Approximate values from a learned model for materials that may not exist (not first-principles results)

[ML-r2SCAN+rVV10 shifted to the HSE06 gap] triclinic Ba₄Si₃GeP₈ (P1̄, #2): onset of direct absorption at 10 per μm = 2.49 eV
[ML-r2SCAN meta-GGA] hexagonal Hf₃NiAu₂Zn₃ (P6̄2m, #189): permittivity at 633 nm (ε2) = 26.2